Output of a DFT surrogate for real and hypothetical materials (not first-principles results)

| formula | symmetry | system | functional | remark | result |
|---|---|---|---|---|---|
| H₂₀C₁₁N₈O₆ | #5 | - | ML-G0W0 with spin-orbit coupling | - | estimated band gap E_g 6.51 eV |
| Pt₁₂(BF₄)(SbO₄)(SO₄)₁₀ | #3 | - | ML-HSE | - | estimated band gap E_g 1.78 eV |
| barium metasilicate (001) | #85 | - | ML-r2SCAN+rVV10 | - | valence band maximum below the vacuum level 5.17 eV |
| CdLaFeTiO₆ | #216 | - | ML-r²SCAN | - | ε_elec from r2SCAN 6.18 |
| V₄CoAl intermetallic | #124 | - | ML-r²SCAN | - | estimated band gap E_g 0.00 eV |
| Mn₃Ir₄ intermetallic | #146 | (01-12) surface | ML-r²SCAN | - | work function Φ 4.65 eV |
| AlSiAs | R-3m | - | ML-r2SCAN+D4 | - | heat of formation -0.29 eV per atom |
| Mg₂ZnSeO₆ (110) | #225 | - | ML-r2SCAN+rVV10 | - | valence band maximum below the vacuum level 7.08 eV |
| MgCO3·5H2O | P1 | - | ML-HSE | - | estimated band gap E_g 6.62 eV |
| LiSi3N4 | Pbcn | Al on Si's site | an ML model of the study of a defect (r2SCAN, against HSE06's band edges) | further charges may be stable | energy of formation of the defect with the Fermi energy at the gap centre, in the growth limit that favours it 0.20 eV |
| amorphous Sn48Si31W21 oxide | - | - | ML-r2SCAN+rVV10 | a learned potential made the glass | modulus of elasticity 71 GPa |
| C₂₄H₁₆CoN₁₀Se₂ | #2 | - | ML-r2SCAN and r2SCAN+rVV10 | - | ε_inf 3.36 |